# Predictions of a model fitted to DFT for materials that may not exist

Compound  Space group  System  Theory  Remark  Result
Si₀.₅₁Sr₀.₄₉O₀.₃N₀.₈₁ glass  -  -  ML-r2SCAN+rVV10  a learned potential made the glass  formation energy relative to the pure elements -1.79 eV atom⁻¹
interface of Ba₀.₅Ca₀.₅Sn₀.₅Ti₀.₅O₃ with PbTi₀.₇₅Ge₀.₂₅O₃, strained to SrTiO₃ (001)  -  -  an ML model of a dielectric-dependent hybrid + SOC  this method failed a lab check  barrier height for electrons going from Ba₀.₅Ca₀.₅Sn₀.₅Ti₀.₅O₃ to PbTi₀.₇₅Ge₀.₂₅O₃ -1.18 eV
NbSe₂/ML h-BN junction  -  -  ML-r2SCAN+rVV10 with HSE06 band edges  this method failed a lab check  n-type barrier height 3.99 eV
amorphous Se73Ga11In12Ba4 oxide  -  -  ML-r2SCAN+rVV10  a learned potential made the glass  mass density 4.45 g/cm3
Pd₃Sn/SiGe(110)  -  -  ML-r2SCAN with HSE06 band edges  this method failed a lab check  n-type barrier height 0.72 eV
Sc₃Ti₂SiC₂Se₂(011̄2) surface  P3m1, trigonal  -  ML-r2SCAN  -  surface energy per unit area 1.03 J m⁻²
CuAu(101) bonded to Na₂O(111) (antifluorite structure)  -  -  ML-r2SCAN+rVV10  this method failed a lab check  ideal work of separation 0.58 J m⁻²
SrLaIn₂  I4/mmm, tetragonal  -  ML-r2SCAN  -  heat of formation -0.57 eV atom⁻¹
ScAs/InAlP₂(001)  -  -  ML-r2SCAN  -  specific interfacial energy 0.42 J m⁻²
Ti₃PbO₈  C222, orthorhombic  missing titanium atom, at the allowed chemical potentials that minimize its formation energy  ML-r2SCAN with HSE06 band edges  further charges may be stable  formation energy for E_F in the middle of the band gap 5.26 eV
NbO₂(100)/YNbO₄(221̄), fit 2  -  -  ML-r2SCAN+rVV10  this method failed a lab check  ideal work of separation 1.55 J m⁻²
La2Mg3ScB3O12  Pnma  -  ML-r2SCAN  -  ε_s 14.9
SiPO₃N  P1, triclinic  -  ML-HSE06, on the structure from r2SCAN  -  ε_∞ (HSE06) 2.57
Y₅Al₅Tl₂Zn₂O₂₀(112) surface  P1, triclinic  -  ML-r2SCAN  -  surface energy per unit area 1.36 J m⁻²
amorphous SiO₂/HfO₂ interface modified by an oxide layer of 75 at.% P and 25 at.% La on a cation basis  -  -  ML-r2SCAN  a learned potential made the glass; this method failed a lab check; the HfO2 is largely crystalline  threshold-voltage change (ΔV_TH) -0.541 V
TiMnRhSn(111) surface  F4̄3m, cubic  -  ML-r2SCAN  -  vacuum work function 3.72 eV
Nb₂O₅-SnO₂-La₂O₃ glass (molar ratio 46.8:41.3:11.9)  -  -  ML-r2SCAN+rVV10  a learned potential made the glass  formation energy relative to the pure elements -2.74 eV atom⁻¹
CsRbGeCl₄  I4mm, tetragonal  -  ML-r2SCAN+rVV10  -  m_h* 0.194 m0
Ba₈Mo₂Pd₉Pt  R3̄m, rhombohedral  -  ML-r2SCAN+rVV10  -  elastic shear modulus 16.6 GPa
Mg₃ZnGa₂Cu₂Te₈(102) surface  I4̄2m, tetragonal  -  ML-r2SCAN  -  surface energy per unit area 0.37 J m⁻²
Sr₂OS  Cm, monoclinic  -  ML-r2SCAN  -  ε_s 12.1
Y₁₂ScC₇(21̄1̄6) surface  R3̄, rhombohedral  -  ML-PBEsol  -  surface energy per unit area 1.07 J m⁻²
Zn₂TiO₄  Pnma, orthorhombic  antisite zinc on the titanium sublattice, at the allowed chemical potentials that minimize its formation energy  ML-r2SCAN with HSE06 band edges  further charges may be stable  formation energy for E_F in the middle of the band gap 2.75 eV
KCl(100)/tetragonal BaTiO₃(110)  -  -  ML-r2SCAN+rVV10  this method failed a lab check  ideal work of separation 0.47 J m⁻²